Calculated results with some random noise added

{"compound": "AlAs", "space_group": "F-43m", "system": "Ru migration by the interstitial mechanism, zinc-blende, charge +2", "method": "approximate r2SCAN", "remark": "At the highest saddle the closed shell isn't the lowest electronic state; If the spin changes on the way, to 2 unpaired electrons, the barrier in r2SCAN in the smaller cell could be as low as 2.23 eV; If the spin changes on the way, to 4 unpaired electrons, the barrier in r2SCAN could be as low as 2.14 eV; If the spin changes on the way, to 4 unpaired electrons, the barrier in HSE06 could be as low as 2.14 eV", "3D migration energy barrier E_m [eV]": 2.36}
{"compound": "zinc-blende cadmium telluride", "system": "diffusion of cadmium-site copper via cadmium vacancies, -3 charge state", "method": "approximate r2SCAN", "remark": "The guest and the vacancy have formal charges of one sign, so they may repel, and be kept together only by the definition", "3D migration energy barrier E_m [eV]": 1.08}
{"compound": "rock-salt magnesia", "system": "diffusion of oxygen-site chlorine via oxygen vacancies, +1 charge state", "method": "approximate HSE06", "remark": "At the highest saddle the closed shell isn't the lowest electronic state", "3D migration energy barrier E_m [eV]": 5.22}
{"compound": "corundum aluminium oxide", "system": "S_i diffusion, -2 charge state", "method": "approximate r2SCAN", "3D migration energy barrier E_m [eV]": 2.08}
{"compound": "zinc-blende boron nitride", "system": "Ta_i diffusion, +2 charge state, unpaired electrons: 1", "method": "approximate r2SCAN", "3D migration energy barrier E_m [eV]": 2.23}
{"compound": "polar orthorhombic hafnium dioxide", "system": "Ta_i diffusion, +2 charge state, unpaired electrons: 1", "method": "approximate r2SCAN", "remark": "r2SCAN's barrier changed by +0.33 eV from the smaller supercell to the larger, so it may not be converged in the cell's size", "migration barrier height along [0 0 1] [eV]": 2.23}
{"compound": "Y2O3", "space_group": "Ia-3", "system": "Ag migration by the interstitial mechanism, bixbyite, charge +1", "method": "approximate r2SCAN", "3D migration energy barrier E_m [eV]": 0.63}